Machine-learning estimates, not calculations

* Co(0001) on CoSi(110) (FeSi structure): ML-predicted r²SCAN+rVV10 (remark: this method has passed no lab check, and failed one on pairs that react) work of separation 3.6 J/m²
* Pnma Cr3C(010) on R-3c Ni3C(01-12): ML-predicted r²SCAN+rVV10 work of separation 6.44 J/m²